Neural-network predictions (not simulated directly)

formula & functional & remark & n-SBH [eV] \\
\hline
Ta(110) [Im$\bar{3}$m]/ScTaO$_4$(11$\bar{1}$) [P2/c] & ML-r²SCAN+rVV10 with HSE06 band edges & this method failed a lab check & 1.3 \\
Al(110) [Fm$\bar{3}$m]/Na$_2$S(111) [Fm$\bar{3}$m] & ML-r²SCAN+rVV10 with HSE06 band edges & this method failed a lab check & 0.8 \\